According to ML-r2SCAN, cubic As3Se2SF3 (F-43m, No. 216) (remark: without LO-TO splitting) has a highest zone-center phonon frequency of 449 cm-1.
At the ML-r2SCAN+rVV10 level, rhombohedral CdRb4F6 (R-3c, No. 167) (remark: without LO-TO splitting) shows a highest zone-center phonon frequency of 357 cm-1.
According to ML-r2SCAN+U, Y2Ni2O5 (Cmcm) (remark: without LO-TO splitting) has a highest zone-center phonon frequency of 651 cm-1.
At the ML-r2SCAN level, Ca3FeO6 (Cmc21) (remark: without LO-TO splitting) shows a highest zone-center phonon frequency of 807 cm-1.
According to ML-r2SCAN+U, monoclinic NiCaBaF7 (P2_1/c, No. 14) (remark: without LO-TO splitting) has a highest zone-center phonon frequency of 605 cm-1.
At the ML-r2SCAN level, orthorhombic Fe3Nb2Ge (C222_1, No. 20) (remark: without LO-TO splitting) shows a highest zone-center phonon frequency of 324 cm-1.
According to ML-r2SCAN, cubic Ru3NiCrZn4Al3Nb4 (F-43m, No. 216) (remark: without LO-TO splitting) has a highest zone-center phonon frequency of 348 cm-1.
At the ML-r2SCAN level, triclinic Pb2Cu2ZrO5 (P1, No. 1) (remark: without LO-TO splitting) shows a highest zone-center phonon frequency of 683 cm-1.